Values estimated by a neural network for materials that may not exist:

## orthorhombic HoNi₅Sn₃ (Pnma)
ML-r2SCAN meta-GGA results
ħω_p,min: 2.2 eV

## tetragonal ZrCo₄Ga₃ (P4/mmm)
ML-r2SCAN meta-GGA results
ħω_p,min: 2.0 eV

## YZnAl (Amm2)
ML-r2SCAN meta-GGA results
ħω_p,min: 3.5 eV

## orthorhombic MgGaB₄ (Immm)
ML-r2SCAN meta-GGA results
ħω_p,min: 5.4 eV

## hexagonal ScPtZn (P6₃/mmc)
ML-r2SCAN meta-GGA results
ħω_p,min: 4.8 eV

## orthorhombic PtCuIn (Cmc2₁)
ML-r2SCAN meta-GGA results
ħω_p,min: 5.1 eV

## orthorhombic Hf₃NiTi₂FAl₂ (Amm2)
ML-r2SCAN meta-GGA results
ħω_p,min: 1.2 eV

## Sc6PtPd5 (Cmmm)
ML-r2SCAN meta-GGA results
ħω_p,min: 5.7 eV